Learned estimates of DFT results for real and hypothetical materials (not simulated directly).

| Formula | Symmetry | Method | Result |
|---|---|---|---|
| SrCuAl | No. 12 | ML-r2SCAN | Drude plasma energy ħΩ_p 3.77 eV |
| Y2TiAl3 | Cm | ML-r2SCAN | Drude plasma energy ħΩ_p 1.96 eV |
| YIn₃ | No. 136 | ML-r2SCAN | Drude plasma energy ħΩ_p 4.44 eV |
| La₃AuBi₃ | No. 12 | ML-r2SCAN | Drude plasma energy ħΩ_p 1.45 eV |
| Sc₅TiCo₆ | No. 31 | ML-r2SCAN | Drude plasma energy ħΩ_p 3.50 eV |
| Y₂ZnAl | No. 225 | ML-r2SCAN | Drude plasma energy ħΩ_p 3.43 eV |
| MgAl₄ | No. 71 | ML-r2SCAN | Drude plasma energy ħΩ_p 9.74 eV |
| Ti₂AuC | No. 63 | ML-r2SCAN | Drude plasma energy ħΩ_p 3.19 eV |
| Zr6ZnCoNi16 | P-6m2 | ML-r2SCAN | Drude plasma energy ħΩ_p 2.10 eV |
| Ca₂Pd₂Zn | No. 15 | ML-r2SCAN | Drude plasma energy ħΩ_p 3.81 eV |
| Hf4Co5Pt6RhAu4 | C2/m | ML-r2SCAN | Drude plasma energy ħΩ_p 2.97 eV |
| NbNiRu | No. 38 | ML-r2SCAN, from the Fermi surface | directionally averaged Drude plasma energy 3.21 eV |
| Mo2FeAl4B2 | Pmmn | ML-r2SCAN | Drude plasma energy ħΩ_p 2.15 eV |
| Ti₆RuPt | No. 123 | ML-r2SCAN | Drude plasma energy ħΩ_p 3.63 eV |
| Ti₂Be₁₅Al₂Zn₂Cu₃₀ | No. 166 | ML-r2SCAN | Drude plasma energy ħΩ_p 4.14 eV |
| YbAl₂Ge₂ | No. 164 | ML-r2SCAN | Drude plasma energy ħΩ_p 2.57 eV |